Nb-site W in Nb₂Sr₄O₉ [P6₃/m] was studied in ML-DFT-HSE06 (remark: further charges may be stable), where its transition level above valence band (+1/0) equals 4.02 eV.